compound & space group & system & functional & remark & result \\
\hline
a-SiO$_{2}$ with a Pt$_{3}$Cu overlayer & - & - & ML-r2SCAN & a learned potential made the glass; this method failed a lab check & effective gate work function φ$_{m}$,eff 4.9 eV \\
MgTi$_{2}$O$_{5}$ & Cmcm, #63 & Nb$_{\mathrm{Ti}}$ & ML-r²SCAN with HSE06 band edges & further charges may be stable & (+1/0) CTL above the VBM 4.0 eV \\
BaRb$_{2}$ & Fd$\bar{3}$m, #227 & (111) surface & ML-RPBE & - & work function Φ 2.1 eV \\
Pnma IrSi(101) on R-3m RbNdSe2(0001) & - & - & ML-r²SCAN+rVV10 with HSE06 band edges & this method failed a lab check; 4f levels left out & electron barrier height 2.5 eV \\
Immm RbO(001) on F-43m AlAs(110) & - & - & ML-r²SCAN+rVV10 & this method failed a lab check & interface separation energy 0.3 J m-2 \\
LiAg$_{2}$VO$_{4}$ & Pna2$_{1}$, #33 & - & ML-r2SCAN & - & predicted bandgap 1.9 eV \\
KLuZnTe$_{3}$ & Cmcm, #63 & - & ML-G0W0 with spin-orbit coupling & - & predicted bandgap 2.4 eV \\
HgBe$_{4}$S$_{5}$ & I$\bar{4}$, #82 & - & ML-r²SCAN+rVV10 & - & CBM effective mass 0.5 m_e \\